Surrogate-model predictions

Compound & System & Method & Fixed-charge binding energy (q = -3) [eV] \\
\hline
hexagonal GaN & nearest-neighbor pair of an O atom at an interstitial site and a vacancy on the Ga site & estimated HSE06 & 1.23 \\